Estimated by a model fitted to DFT

crystal; space group; system; method; result
BeO; P63mc; P on interstitial sites [-1], wurtzite; ML-estimated r2SCAN; migration energy 1.51 eV
zinc-blende SiGe; -; B on Ge's site next to F on Ge's site, an ordered alloy; ML-HSE06; E_B (neutral) 1.21 eV